However they are worded, all statements below give machine-learned estimates of the named method's results, not calculations or measurements. Some random noise has been added.

For a system consisting of S substituting for O as a nearest neighbour of H on the O sublattice in Y2O3, the surrogate HSE06 neutral-pair binding energy (positive when the pair is more stable than its separate neutral parts) is 0.5 eV.
The surrogate HSE06 result for the neutral-pair binding energy (positive when the pair is more stable than its separate neutral parts) of an extra H atom between lattice sites taken up by the O vacancy in bixbyite Y2O3 is 3.4 eV.
The value we adopt for the surrogate HSE06 defect binding energy (pair and separate parts all uncharged, positive means bound) of a single Mn interstitial next to the Hf_i defect in GaP (F-43m) is 1.5 eV.
Property: association energy (energy released on pairing, with all species neutral); system: a defect pair in HfSiO4 with the W-on-Hf substitution next to one As atom in place of a host O atom; surrogate HSE06 value: about 2.16 eV.
Surrogate HSE06 puts the defect-pair binding energy (all species neutral, positive for attraction) for the 1NN complex of interstitial Ru with Sb substituting for Y in bixbyite Y2O3 at about 1.84 eV.
For the defect-pair binding energy (all species neutral, positive for attraction) for the 1NN complex of one Cl atom in place of a host C atom with substitutional Zn on the Si site in 3C-SiC, the surrogate HSE06 value is about 4.43 eV.
For interstitial Ti paired with substitutional P on the N site at nearest-neighbour distance in bulk hexagonal BN (remark: all defects neutral), the surrogate HSE06 defect-pair binding energy is 1.3 eV.
The surrogate HSE06 pair stabilization energy (energy saved by combining two neutral defects into a neutral complex) for bulk 2H-WSe2 containing the Mo_W substitutional defect and Pt on the W sublattice as nearest neighbours is 0.8 eV.
Using surrogate HSE06, we find that the defect-pair binding energy (all species neutral, positive for attraction) for the Sb_O substitutional defect immediately neighbouring the In-on-Zr substitution in Hf0.5Zr0.5O2 in hafnia's polar orthorhombic form, with Hf and Zr in alternate (001) planes is about 2.4 eV.
